AlGaP (81.25% Al)/gallium phosphide interface grown on Al0.125Ga0.875P(110)
functional: ML-HSE06+SOC
remark: this method failed a lab check
E_c(second layer) - E_c(first layer): 0.49 eV